Surrogate-model predictions

{"formula": "Pbca HfO₂(010)/Pnma YScO₃(110) interface", "xc": "ML-estimated r2SCAN+rVV10", "work of separation [J m⁻²]": 3}